A fitted model's guesses for real and hypothetical materials

We ran ML-r2SCAN+rVV10 on the O4SeSi(100) surface [No. 33] and found that its VBM depth below vacuum is 7.80 eV.
When the CsMnO3(100) surface [No. 62] is calculated with ML-r2SCAN+U+rVV10, the VBM depth below vacuum is 5.31 eV.